Surrogate-model predictions

crystal, functional, remark, W_sep [J m-2]
orthorhombic scandium digermanide (021)/rhombohedral KDyS2(10-14), ML-predicted r2SCAN+rVV10, this method failed a lab check: work of separation, 0.8